Estimated by a model fitted to DFT

formula; space group; system; theory; remark; energy of the 0/-1 transition above the valence band top [eV]
molybdenite (MoS2); P63/mmc; Y on Mo's site next to interstitial Mo; ML-estimated HSE06; shallow levels aren't counted; 1.4